A fitted model's guesses for known or invented materials (not simulated directly)

Zn₄LiAs₃ in P4/mmm, #123 by ML-GW (G0W0 from HSE06) -> estimated band gap 0.88 eV
Nb₂TaRbK₂N₄O₁₁ in C2/c, #15 by ML-HSE06 -> estimated band gap 3.70 eV
Ni2Se2OBa in Pmm2 by ML-HSE06 -> estimated band gap 0.92 eV
Se₃YCr₂S₆ in C2/m, #12 by ML-HSE06 -> estimated band gap 0.00 eV
Cr₂O₅ in Cmcm, #63 by ML-HSE06 -> estimated band gap 3.01 eV
Si5O(AsO4)6 in P1 by ML-HSE06 -> estimated band gap 5.48 eV
C13H14Bi2O5S in P-1 by ML-HSE06 -> estimated band gap 3.71 eV
GdCu₃O₆H₆Cl₃ in C2/c, #15 by ML-GW (G0W0 from r2SCAN) -> estimated band gap 3.54 eV